Output of a DFT surrogate for real and hypothetical materials:

ML-r²SCAN+rVV10 predicts that a-Ba$_{42.7}$Sc$_{5.8}$O$_{51.5}$ (remark: a learned potential made the glass) has a mass per unit volume of 5.35 g/cm^3.
ML-r²SCAN+rVV10 predicts that a-Si$_{17.6}$Y$_{13.8}$B$_{10.5}$O$_{31.4}$N$_{26.8}$ (remark: a learned potential made the glass) has a mass per unit volume of 3.62 g/cm^3.